Surrogate-model predictions for real and hypothetical materials (not first-principles results):

When melt-quenched amorphous GeAsSe (atomic ratio Ge:As:Se = 17:19:64) is calculated with ML-r2SCAN with HSE06's shift (remark: a learned potential made the glass; this method failed a lab check), the predicted Tauc gap is 1.72 eV.